Predictions of a model fitted to DFT for known or invented materials (not first-principles results)

According to ML-HSE06 hybrid DFT, tellurium(II) oxide (space group P212121) has a reflectance R (hν < Eg) of 0.17.
According to ML-r2SCAN and r2SCAN+rVV10, Zn3Mg3Te2Se4 (space group P1) has a reflectance R (hν < Eg) of 0.17.
According to ML-r2SCAN meta-GGA, BeZnSi2As4 (space group I-4) has a reflectance R (hν < Eg) of 0.28.
According to ML-HSE06 hybrid DFT, LiMgSO4F (space group C2/c) has a reflectance R (hν < Eg) of 0.041.
According to ML-r2SCAN meta-GGA, YCuSeO (space group P1) has a reflectance R (hν < Eg) of 0.20.
At the ML-HSE06 hybrid DFT level, ScCa2PO6 (space group P21/c) shows a reflectance R (hν < Eg) of 0.09.
At the ML-r2SCAN+U and HSE06 level, Ru2Ti3O10 (space group C2/c) shows a reflectance R (hν < Eg) of 0.23.
At the ML-r2SCAN and r2SCAN+rVV10 level, NpCrSi2Ag3P4S16 (space group Pmma) shows a reflectance R (hν < Eg) of 0.18.
At the ML-r2SCAN meta-GGA level, Mn2SnO4 (space group P42/ncm) shows a reflectance R (hν < Eg) of 0.12.
According to ML-HSE06 hybrid DFT, TiGaCdLaO6 (space group Pc) has a reflectance R (hν < Eg) of 0.14.
At the ML-r2SCAN meta-GGA level, BaBe2Sn2O7 (space group P-6m2) shows a reflectance R (hν < Eg) of 0.10.
According to ML-HSE06 hybrid DFT, Rb3N2F9 (space group P321) has a reflectance R (hν < Eg) of 0.030.